# Values estimated by a neural network for known or invented materials (not first-principles results)

Within ML-HSE06 hybrid DFT, Ca2MnO3Te (P4/nmm, No. 129) is found to have an estimated band gap of 0.0 eV.

Within ML-HSE06 hybrid DFT, NaCaSbTe3 (Imm2, No. 44) is found to have an estimated band gap of 1.0 eV.

Li4PdPbO6 (C2, No. 5) was studied in ML-HSE06 hybrid DFT, where its estimated band gap equals 3.3 eV.

Within ML-HSE06 hybrid DFT, SrCu3Pd4O12 (Im-3, No. 204) is found to have an estimated band gap of 0.0 eV.

K3AuSn4 (Pmmn) was studied in ML-HSE06 hybrid DFT, where its estimated band gap equals 0.8 eV.

CuGaGeSiAs4 (I-4) was studied in ML-HSE06 hybrid DFT, where its estimated band gap equals 0.8 eV.

Within ML-HSEsol, KYMgCdSe2S2 (R3m, No. 160) is found to have an estimated band gap of 2.8 eV.

Within ML-GW (G₀W₀@r2SCAN), Sr4Nb2O9 (P1, No. 1) is found to have an estimated band gap of 5.5 eV.

PbBi2Ta2O9 (I4/mmm) was studied in ML-G0W0 with spin-orbit coupling, where its estimated band gap equals 2.9 eV.

HgSbRuS2F4 (I222) was studied in ML-HSE06 hybrid DFT, where its estimated band gap equals 1.5 eV.

SrHf8ZnIn11Co5 (Pmm2, No. 25) was studied in ML-HSE06 hybrid DFT, where its estimated band gap equals 0.0 eV.

Mn2Sc2S5 (P2/m, No. 10) was studied in ML-HSEsol, where its estimated band gap equals 1.9 eV.

C11Ag9N3O4 (P21/m) was studied in ML-HSE06 hybrid DFT, where its estimated band gap equals 1.6 eV.

Within ML-HSE06 hybrid DFT, Li2Ag5TePb2Br9 (P-1, No. 2) is found to have an estimated band gap of 2.5 eV.

Within ML-HSE06 hybrid DFT, MgBa2As2 (P-3m1, No. 164) is found to have an estimated band gap of 1.2 eV.

Within ML-HSE06 hybrid DFT, K5AgCl6 (C2/m, No. 12) is found to have an estimated band gap of 5.1 eV.